Formula & Theory & Remark & n-type Schottky barrier [eV] \\
\hline
monolayer GaTe on TaN(100) & ML-r2SCAN+rVV10 with HSE06 band edges & this method failed a lab check & 0.47 \\